ML estimates for possibly hypothetical materials (not first-principles results).

[ML-DFT (r2SCAN)] C₆Nb₂WZr₃ (C2/m): 12 component of the elastic stiffness tensor in Voigt notation = 137 GPa
[ML-DFT (r2SCAN)] Cu₄IrLa₇ (Cm): 12 component of the elastic stiffness tensor in Voigt notation = 34 GPa
[ML-DFT (r2SCAN)] KLa₄Pd₁₅ (P4/mmm): 12 component of the elastic stiffness tensor in Voigt notation = 83 GPa
[ML-DFT (r2SCAN)] Ge₃IrMgPt₆ (P6̄m2): 12 component of the elastic stiffness tensor in Voigt notation = 177 GPa
[ML-DFT (r2SCAN)] BiLa₆Pt₄ (Cmcm): 12 component of the elastic stiffness tensor in Voigt notation = 49 GPa
[ML-DFT (r2SCAN)] AlCu₂RhSc₄ (R3̄m): 12 component of the elastic stiffness tensor in Voigt notation = 76 GPa
[ML-DFT (r2SCAN)] Ag₂B₄GaInY₂ (Cmc2₁): 12 component of the elastic stiffness tensor in Voigt notation = 60 GPa
[ML-r²SCAN+U] perovskite sodium nickel trifluoride: 12 component of the elastic stiffness tensor in Voigt notation = 55 GPa
[ML-DFT (r2SCAN)] Ca₂GaPt₂ (Immm): 12 component of the elastic stiffness tensor in Voigt notation = 78 GPa
[ML-r²SCAN+rVV10] La5CuS4 (C2/m): 12 component of the elastic stiffness tensor in Voigt notation = 49 GPa
[ML-DFT (r2SCAN)] C₄Hf₃Zr (Pmmm): 12 component of the elastic stiffness tensor in Voigt notation = 114 GPa
[ML-DFT (r2SCAN)] Al₄CuIr₃La₂ (P4̄m2): 12 component of the elastic stiffness tensor in Voigt notation = 96 GPa
[ML-DFT (r2SCAN)] Co₂Ge₂Th (P4/nmm): 12 component of the elastic stiffness tensor in Voigt notation = 82 GPa
[ML-r²SCAN+rVV10] Al₂BaGa₂SiTe₉ (P4/nbm): 12 component of the elastic stiffness tensor in Voigt notation = 13 GPa
[ML-r²SCAN+rVV10] Ag₃CGa₂S₆ (P4̄m2): 12 component of the elastic stiffness tensor in Voigt notation = 48 GPa
[ML-r²SCAN+rVV10] C₁₆H₁₂N₂O₄SrW (P1̄): 12 component of the elastic stiffness tensor in Voigt notation = 12 GPa